Estimates for ideal, clean interfaces

formula  functional  remark  result
Ni(001)–La2O3(0001) interface  estimated r²SCAN+rVV10  this method failed a lab check: a work of adhesion's change between two substrates  separation work 1.57 J/m²
AlB2-type YSi2(10-10)/cubic Ag2O(110)  estimated r²SCAN+rVV10  this method failed a lab check: work of separation  ideal work of separation (W_sep) 2.54 J/m²
tetragonal Co2B(110)/hexagonal PtSb(10-10)  estimated r²SCAN+rVV10  -  ideal work of separation (W_sep) 3.08 J/m²
δ-Ni2Si(100)/monoclinic Ta2Te3(20-1)  estimated r²SCAN+rVV10  -  ideal work of separation (W_sep) 1.57 J/m²
hexagonal TaB2(10-12)/tetragonal NiF2(110)  estimated r²SCAN+rVV10  this method failed a lab check: work of separation  ideal work of separation (W_sep) 1.66 J/m²
D8m V5Si3(110)/α-Ta(110)  estimated r²SCAN+rVV10  -  ideal work of separation (W_sep) 4.85 J/m²
P63/mmc Nb2GaC(0001) on P42/nmc Nb4O5(100)  estimated r²SCAN+rVV10  -  ideal work of separation (W_sep) 3.72 J/m²
rhombohedral Bi2Te3(0001)/cubic CaTe(100)  estimated r²SCAN+rVV10  -  ideal work of separation (W_sep) 0.27 J/m²